Surrogate-model predictions

* SiC, vacancy-assisted Y on C sites (with V_C) carrying total charge -1, 4H: ML-estimated HSE06 energy barrier for diffusion (excluding formation) 4.73 eV
* TiO2, Fe atom at an interstitial site, q = 0, rutile: estimated r2SCAN migration energy 0.52 eV